Estimates for ideal, clean interfaces

CuGaS₂(103) on top of Te₂O₅(001) was studied in ML-r2SCAN+rVV10, where its work of separation equals 1.1 J/m^2.
I4/mmm NbPd3(112) on Cmc21 Si2N2O(100) was studied in ML-r2SCAN+rVV10 (remark: this method failed a lab check: work of separation), where its work of separation equals 3.2 J/m^2.
Within ML-r2SCAN+rVV10, Bi₂Ir₂O₇(100) on top of tetragonal MoO₂(001) is found to have a work of separation of 2.2 J/m^2.
Pm-3m TmTl(110) on P6/mmm YCu5(10-10) was studied in ML-r2SCAN+rVV10, where its work of separation equals 2.4 J/m^2.
RuAl(110) on Y2SiO5(−111) (X2 oxyorthosilicate structure) was studied in ML-r2SCAN+rVV10 (remark: this method failed a lab check: a work of adhesion's change between two substrates), where its work of separation equals 1.2 J/m^2.
P4/mbm KAlF4(001) on P63mc GaN(10-10) was studied in ML-r2SCAN+rVV10, where its work of separation equals 0.4 J/m^2.
Within ML-r2SCAN+rVV10, Pd₇Se₄(110) on top of KCuO₂(010) (remark: this method failed a lab check: work of separation) is found to have a work of separation of 0.6 J/m^2.
Ni₂B(110) on top of ZnTe(110) was studied in ML-r2SCAN+rVV10 (remark: this method failed a lab check: work of separation), where its work of separation equals 2 J/m^2.
Within ML-r2SCAN+rVV10, NbO(100) on top of LaPt₂(100) is found to have a work of separation of 3 J/m^2.
a Zr(0001) coating on C(0001) (graphite structure) was studied in ML-r2SCAN+rVV10 (remark: this method failed its lab check), where its work of separation equals 1.2 J/m^2.
Within ML-r2SCAN+rVV10, rhombohedral LaAlO₃(101̄4) on top of RbSmO₂(101̄4) is found to have a work of separation of 1 J/m^2.
Within ML-r2SCAN+rVV10, TaO₂(101) on top of NbP(101) is found to have a work of separation of 1.9 J/m^2.